# Output of a DFT surrogate for materials that may not exist

At the ML-r2SCAN level, Ni5Pt6Sn in Immm, orthorhombic shows a figure of merit ρ0λ of 10.7 ×10⁻¹⁶ Ω m².
According to ML-r2SCAN, Ta4CN4 in I4/m has a figure of merit ρ0λ of 15.1 ×10⁻¹⁶ Ω m².
According to ML-r2SCAN+rVV10, ordered SnTe0.5Se0.25S0.25 in I4/mmm, tetragonal has a figure of merit ρ0λ of 428 ×10⁻¹⁶ Ω m².
At the ML-r2SCAN+rVV10 level, CoFe3Ti4Te4 in P-42m, tetragonal shows a figure of merit ρ0λ of 35.3 ×10⁻¹⁶ Ω m².